Rough figures, taken from calculations and perturbed at random

Compound & Space group & Case & Functional & Remark & Result \\
\hline
baddeleyite-type HfO2 & - & (Al_Hf + Y_Hf) complex & approximate hybrid DFT (HSE06) & the host may rearrange around Al_Hf–Y_Hf(0) & binding energy (positive if they attract) (between neutral defects) 1.76 eV \\
wurtzite GaN & #186 & (Li_Ga + Li_i) complex & approximate hybrid DFT (HSE06) & - & binding energy (positive if they attract) (Li_Ga(0) + Li_i(+1) → Li_Ga–Li_i(+1)) 1.08 eV \\
4H-SiC & P63mc & B on Si's site next to Be on Si's site & approximate hybrid DFT (HSE06) & - & binding energy (positive if they attract) (Fermi level at the conduction band's bottom) -0.83 eV \\